Machine-learning estimates, not calculations

Cu2O (Pn-3m), defect pair of a vanadium interstitial defect and a substitutional lanthanum impurity at the copper site
functional: estimated hybrid DFT (HSE06)
remark: shallow levels aren't counted
(+3/+2) level relative to the valence band maximum: 0.39 eV

InP, defect pair of a substitutional lithium impurity at the indium site and a substitutional boron impurity at the indium site (Li_In–B_In)
functional: ML-estimated hybrid DFT (HSE06)
remark: shallow levels aren't counted
(0/-1) level relative to the valence band maximum: 0.21 eV